formula  space group  method  electronic density of states at the Fermi level N(E$_F$) [per eV per atom]
WN$_4$  P2$_1$/c, monoclinic  ML-r²SCAN  0.0675
Sc$_6$BiSb$_2$Te$_3$  P6$_3$mc, hexagonal  ML-r2SCAN+rVV10  0.480
Sr$_3$Al$_3$Ga$_4$Si$_6$Pd$_3$  I-4m2, tetragonal  ML-r²SCAN  0.233
Mo$_5$SiH$_2$  I4/mcm, tetragonal  ML-r²SCAN  0.605
Ti$_3$NbMo$_6$Rh$_2$Au  P4/mmm, tetragonal  ML-r²SCAN  0.680
Ta$_3$W$_2$O$_{12}$  R-3m, rhombohedral  ML-r2SCAN+U  0.162
Ba2NiAsP  Cmc21  ML-r2SCAN+rVV10  0.463
Fe$_8$Rh  I4/mmm, tetragonal  ML-r²SCAN  0.634
Mg$_5$Mn$_2$Ga$_7$Ir$_3$  C2/c, monoclinic  ML-r²SCAN  0.322
Mg3RuRh2In3  P-62m  ML-r²SCAN  0.404
Pd$_9$Zn$_{10}$  Immm, orthorhombic  ML-r²SCAN  0.248
Ir$_2$CuGe  Fm-3m, cubic  ML-r²SCAN  0.286
La$_4$VNi$_3$Sn$_2$  R-3m, rhombohedral  ML-r²SCAN  0.582
Sc$_4$Zn$_3$InGa$_6$N$_2$  P4$_2$/mmc, tetragonal  ML-r²SCAN  0.251
ScAg$_4$Zn  C2/m, monoclinic  ML-r²SCAN  0.383
Rh4AgGa5  P4/mmm  ML-r²SCAN  0.269